Neural-network predictions for known or invented materials (not simulated directly)

Q: What does ML-r2SCAN+rVV10 give for a-Ga12Si6Te82 (remark: a learned potential made the glass)?
A: The Young's modulus is 20.1 GPa.

Task: estimate the ML-r2SCAN result for the (110) surface of AgCa2GaS4 in I-42m.
Answer: IP 5.27 eV

Q: What does ML-r2SCAN give for NaY5W12O32 in P2/m, No. 10?
A: The high-frequency dielectric constant ε_∞ (r2SCAN) is 5.40.

Task: estimate the ML-r2SCAN+U result for Li2Mn5P3Se8O9 in I4mm.
Answer: electron effective mass 0.93 m₀

Task: estimate the ML-r2SCAN+U, with HSE06's ε∞ result for PbV2O6 in P6322.
Answer: static dielectric constant κ 35.0

Q: What does ML-r2SCAN+rVV10 give for the NbN(100)–single-layer WSe2 interface?
A: The unrelaxed work of adhesion is 0.89 J/m².

Q: What does ML-r2SCAN+rVV10 with HSE06 band edges give for a film of F-43m ZnS(100) on P6_322 BaAl2O4(0001)?
A: The valence band step from the substrate to the film is 1.66 eV.

Task: estimate the ML-r2SCAN result for VMo2Re in Immm.
Answer: formation energy from the elements -0.17 eV per atom

Task: estimate the ML-r2SCAN result for SrPtAs2O5 in Cmc21.
Answer: high-frequency dielectric constant ε_∞ (r2SCAN) 4.40

Q: What does ML-r2SCAN give for the (100) surface of C6H5N3O in P21/c?
A: The IP is 5.79 eV.

Q: What does ML-r2SCAN give for Sr2MgAs2 in Ibam, No. 72?
A: The average LTC at 300 K excluding isotope scattering, from r2SCAN Boltzmann transport calculations is 2.16 W m-1 K-1.

Q: What does ML-r2SCAN+U give for a (1 1 0) slab of NaCrSi2S6 in C2/c, No. 15?
A: The IP is 6.11 eV.

Task: estimate the ML-HSE06 result for Li2HfO3 in Cmmm, No. 65.
Answer: ε_∞ 3.55

Q: What does ML-r2SCAN with hybrid band edges give for a 4H-SiC channel with an amorphous Sc0.6Al0.4O0.91N0.39 dielectric (remark: a learned potential made the glass; this method failed a lab check)?
A: The electron barrier height is 0.48 eV.

Task: estimate the ML-r2SCAN+rVV10 result for the CuPd(110)–SnO2(100) interface (remark: this method failed a lab check).
Answer: work of separation W_sep 1.37 J/m²

Q: What does ML-r2SCAN+rVV10 give for Li2Mo3S4 in P1, No. 1?
A: The average LTC at 300 K excluding isotope scattering, from r2SCAN Boltzmann transport calculations is 4.2 W m-1 K-1.